According to ML-r²SCAN+rVV10 with HSE06 band edges, PdSb2(111) [Pa-3] on top of ZnAl2Se4(100) [I-4] (remark: this method failed a lab check) has an n-SBH of 1.64 eV.

At the ML-r²SCAN+rVV10 with HSE06 band edges level, ZrRh3(111) [Pm-3m] on top of AlGaAs2(112) [P-4m2] [zincblende (110)] (remark: this method failed a lab check) shows an n-SBH of 0.78 eV.

According to ML-r²SCAN+rVV10 with HSE06 band edges, Im-3m Na(111) on Cm InGa3N4(010) [wurtzite (11-20)] (remark: this method failed a lab check) has an n-SBH of 0.27 eV.

At the ML-r²SCAN+rVV10 with HSE06 band edges level, I41/amd Sn(110) on Fm-3m NaCl(100) (remark: this method failed a lab check) shows an n-SBH of 3.40 eV.

At the ML-r²SCAN+rVV10 with HSE06 band edges level, Pnma Ni3B(011) on P-3m1 CaCd2Sb2(10-11) (remark: this method failed a lab check) shows an n-SBH of 0.46 eV.

According to ML-r²SCAN+rVV10 with HSE06 band edges, Mo3B2(201) [P4/mbm] on top of CaIn2P2(0001) [P6_3/mmc], lattice match 2 (remark: this method failed a lab check) has an n-SBH of 1.12 eV.

According to ML-r²SCAN+rVV10 with HSE06 band edges, Pnma Pt3Ge2(100) on Cmc21 Ca3Ti2O7(100) (remark: this method failed a lab check) has an n-SBH of 0.78 eV.

At the ML-r²SCAN+rVV10 with HSE06 band edges level, RuB2(110) [Pmmn] on top of Cu2GeSe3(010) [Cc] (remark: this method failed a lab check) shows an n-SBH of -0.15 eV.